compound, symmetry, case, method, result
Ni4PdPt3, P4/mmm, (112) surface, an ML model of the study of adsorption in HSE06+D4 (starting from r2SCAN's structures), HSE06-D4 Ead of S -1.96 eV
PtV2Te6, C2/m, (11-1) face, an ML model of the study of adsorption in HSE06+D4 (starting from r2SCAN+rVV10's structures), HSE06-D4 Ead of S 0.14 eV
Y2Co7As7Au3, P21, (001) face, ML-RPBE, RPBE-calculated hydrogen adsorption energy ΔE_H* -0.08 eV
V6O5F19, P1, (012) face, an ML model of the study of adsorption in HSE06+D4 (starting from r2SCAN's structures), adsorption energy E_ads of CO calculated using HSE06 with the D4 dispersion correction -0.54 eV
Nb12Sn3Te, Pmmm, (011) face, ML-RPBE, energy of adsorption of CO (GGA-RPBE) -2.48 eV
Sc3InN, Pm-3m, (100) face, ML-RPBE, RPBE-calculated nitrogen adsorption energy ΔE_N* -3.17 eV
Ni3PdTe8, Pmma, (221) surface, an ML model of the study of adsorption in HSE06 (starting from r2SCAN's structures), HSE06 ΔE_ads(Cl) 0.02 eV
CaHf5N7, Cmcm, (130) face, ML-r2SCAN, hydrogen adsorption energy calculated with the r²SCAN functional -0.50 eV
Mo3ReC2, P-6m2, (10-11) face, ML-RPBE, RPBE-calculated oxygen adsorption energy ΔE_O* -1.39 eV
La2Co3C5, C2/c, (110) face, ML-r2SCAN, r2SCAN-calculated adsorption energy E_ads for OH -1.96 eV
Sb2AsH3O9, P1, (01-1) face, an ML model of the study of adsorption in HSE06+D4 (starting from r2SCAN's structures), HSE06-D4 Ead of O 3.43 eV
NiS2O7, P21, (001) face, an ML model of the study of adsorption in HSE06 (starting from r2SCAN's structures), HSE06 ΔE_ads(H) 0.22 eV